compound  method  remark  result
a-Ti₀.₄₉Sc₀.₂₇Hf₀.₂₄O₁.₈₆  ML-r2SCAN with HSE06's shift  a learned potential made the glass; this method failed a lab check  predicted E_Tauc 4.25 eV
CoSn₂(101) (I4/mcm)/Cu(111) (Fm3̄m) interface  ML-r2SCAN+rVV10  this method failed a lab check  separation work 2.20 J/m2